Estimates for ideal, clean interfaces

Within ML-r2SCAN+rVV10, palladium silicide (0001) (P-62m)/Zr3Al3C5(0001) (P63/mmc) is found to have an interface separation energy of 2.92 J/m^2. Within ML-r2SCAN+rVV10, NaErS2(10-14) (R-3m)/copper gallium diselenide (110) (I-42d) is found to have an interface separation energy of 0.56 J/m^2. ruthenium(0001) (P63/mmc)/YCuS2(100) (Pnma) was studied in ML-r2SCAN+rVV10 (remark: this method failed a lab check: work of separation), where its interface separation energy equals 2.13 J/m^2. silica(01-11) (P3221)/platinum(II) sulfide (001) (P42/mmc) was studied in ML-r2SCAN+rVV10, where its interface separation energy equals 1.07 J/m^2. VTc(110) (Pm-3m)/potassium bromide (100) (Fm-3m) was studied in ML-r2SCAN+rVV10 (remark: this method failed a lab check: work of separation), where its interface separation energy equals 0.45 J/m^2. a palladium(001)/titanium dioxide (101) (rutile structure) stack was studied in ML-r2SCAN+rVV10 (remark: this method failed a lab check: a work of adhesion's change between two substrates), where its work of interfacial separation per unit area equals 1.31 J/m^2. Ta2GaC(0001) (P63/mmc)/yttrium tantalate (001) (P2/c) was studied in ML-r2SCAN+rVV10 (remark: this method failed a lab check: work of separation), where its interface separation energy equals 2.22 J/m^2. Within ML-r2SCAN+rVV10, dicobalt boride (211) (I4/mcm)/AlTi4N3(0001) (P63/mmc) is found to have an interface separation energy of 5.64 J/m^2. CuZn(110) on B-ended ScB2(11−21) (aluminium diboride structure) was studied in ML-r2SCAN+rVV10 (remark: this method has passed no lab check, and failed one on pairs that react), where its work of interfacial separation per unit area equals 3.2 J/m^2. magnesium(0001) (P63/mmc)/gallium phosphide (100) (F-43m) was studied in ML-r2SCAN+rVV10 (remark: this method failed a lab check: work of separation), where its interface separation energy equals 1.61 J/m^2. Within ML-r2SCAN+rVV10, platinum(111) (Fm-3m)/beryllium selenide (110) (F-43m) (remark: this method failed a lab check: work of separation) is found to have an interface separation energy of 1.57 J/m^2. Within ML-r2SCAN+rVV10, ruthenium aluminide (111) (Pm-3m)/nickel monoaluminide (111) (Pm-3m) is found to have an interface separation energy of 6.74 J/m^2. Pnma ZrPtGe(100) on Fm-3m Cu(100) was studied in ML-r2SCAN+rVV10, where its interface separation energy equals 3.17 J/m^2. Within ML-r2SCAN+rVV10, an indium(101)/B-terminated niobium diboride (0001) (aluminium diboride structure) stack (remark: this method has passed no lab check, and failed one on pairs that react) is found to have a work of interfacial separation per unit area of 1.79 J/m^2. niobium digermanide (0001) (P6222)/silver(100) (Fm-3m) was studied in ML-r2SCAN+rVV10, where its interface separation energy equals 2.14 J/m^2. Within ML-r2SCAN+rVV10, CaAg(001) (Cmcm)/TiIr3(100) (Pm-3m) is found to have an interface separation energy of 3.16 J/m^2. Within ML-r2SCAN+rVV10, HoHg(100) (Pm-3m)/ScRh3(100) (Pm-3m) is found to have an interface separation energy of 4.29 J/m^2. PrPt2(111) (Fd-3m)/Co2FeAl(100) (Fm-3m) was studied in ML-r2SCAN+rVV10, where its interface separation energy equals 3.72 J/m^2. Within ML-r2SCAN+rVV10, TbZn(111) (Pm-3m)/hafnium diselenide (0001) (P-3m1) (remark: this method failed a lab check: work of separation) is found to have an interface separation energy of 1.68 J/m^2. Pnma TiB(001) on Im-3m V(100) was studied in ML-r2SCAN+rVV10, where its interface separation energy equals 7.09 J/m^2. P63/mmc TiSe(10-10) on Pm-3m FeNi3(110) was studied in ML-r2SCAN+rVV10, where its interface separation energy equals 2.86 J/m^2. Within ML-r2SCAN+rVV10, TmIn3(100) (Pm-3m)/HZO(001) (P-1) [baddeleyite (001)] (remark: this method failed a lab check: work of separation) is found to have an interface separation energy of 1.51 J/m^2. Within ML-r2SCAN+rVV10, magnesium(0001) (P63/mmc)/boron phosphide (100) (F-43m) (remark: this method failed a lab check: work of separation) is found to have an interface separation energy of 2.02 J/m^2. Within ML-r2SCAN+rVV10, Fd-3m MgCu2(110) on Fm-3m LiF(100) (remark: this method failed a lab check: work of separation) is found to have an interface separation energy of 0.67 J/m^2.